Rough figures, taken from calculations and perturbed at random.

Going by approximate r2SCAN, the highest transition-state energy among solute hops for Si migration by the vacancy mechanism in SnO2 (P42/mnm, rutile, on Sn's site, paired with a vacancy of Sn, charge -4) should be 2.22 eV.
With approximate HSE06, the (2−/0) CTL above the VBM for a vacancy–F defect pair (V_Ge–F_O) in rutile germania (remark: the host may rearrange around F_O–v_Ge(0); F_O–v_Ge can rearrange into a lower defect) is about 1.98 eV.
The pair binding energy (energy released on pairing) for Fermi energy at mid-gap obtained with approximate HSE06 for S on Si's site next to interstitial Ni in diamond cubic Si (Fd-3m) is about 0.11 eV.
Estimated (0/+) CTL above the VBM for Ge on C's site next to interstitial C in C (Fd-3m) (approximate HSE06): 0.49 eV.
Approximate r2SCAN puts the vacancy–solute binding energy (positive values indicate attraction) for diffusion of the Ta_Rh-V_Rh complex in fcc rhodium metal at -0.1 eV.
Approximate HSE06 puts the pair binding energy (energy released on pairing) for neutral defects for a Sn–O defect pair (Sn_Ga–O_N) in wurtzite gallium nitride (P63mc, hexagonal) at 0.55 eV.
At the approximate r2SCAN level, the highest transition-state energy among solute hops for N migration by the vacancy mechanism in HfSiO4 (I41/amd, zircon-type, on O's site, paired with a vacancy of O, charge +1) (remark: In r2SCAN a form with the empty site further from the guest, or the host further rearranged, lies up to 0.4 eV below the lowest compact form) is 2.18 eV.
In the approximate r2SCAN description of F dissolved in Mo at 600 K, the ΔE_seg (deepest site) is -2.93 eV.
If approximate dielectric-dependent hybrid with spin–orbit coupling is used for a KTaO3/KNbO3 heterostructure (substrate: SrTiO3(001)) (remark: this method failed a lab check: barrier for electrons), the resulting ΔE_c (KNbO3 relative to KTaO3) is about -0.73 eV.
Within the approximate HSE06 approximation, the solute segregation energy ΔE_seg referenced to a bulk-like site in Si for interstitial bromine at the interface of germanium grown on (110)-oriented silicon (sheet concentration of 1.59×10¹⁴ atoms/cm²) (remark: another sort of site lies lower) takes the value about -0.28 eV.
With the approximate PBE0 functional, the pair binding energy (energy released on pairing) for N_O^{••••} + Y_Hf′ ⇌ (N_O–Y_Hf)^{•••} for an Y–N defect pair (Y_Hf–N_O) in baddeleyite-type hafnia works out to about 0.96 eV.
What does approximate HSE06 give for the pair binding energy (energy released on pairing) for neutral defects of a Si–F defect pair (Si_Y–F_O) in C-type yttria? about 1.93 eV.
Note on MoSSe on WSi2N4: ΔE_c (MoSSe relative to WSi2N4) with approximate r2SCAN+rVV10 with HSE06 band edges is -0.2 eV.
In the case of diffusion of the F_O-V_O complex in tetragonal tin monoxide (1+ charge state), the (0 0 1) in-plane migration barrier from approximate HSE06 is about 1.54 eV.
With approximate r2SCAN, the (0 0 1) in-plane migration barrier for H hopping between interstitial positions in rhombohedral yttrium oxyfluoride (1+ charge state) is 0.3 eV.
Q: What is the approximate r2SCAN (4−/3−) CTL above the VBM for a Si–Mg defect pair (Si_Hf–Mg_Hf) in monoclinic hafnia (remark: some electrons of Mg_Hf–Si_Hf(-3) may be the host's own; some electrons of Mg_Hf–Si_Hf(-4) may be the host's own; Mg_Hf–Si_Hf(-4) may not be converged)? A: 4.96 eV.
Density functional theory with approximate r2SCAN puts the energy of segregation to the interface from within Si0.75Ge0.25 for the Na interstitial at the interface between Si0.75Ge0.25 and the Si(110) substrate (sheet concentration of 1.19×10¹⁴ atoms/cm²) (remark: the alloy is an ordered stand-in) at 0.0 eV.
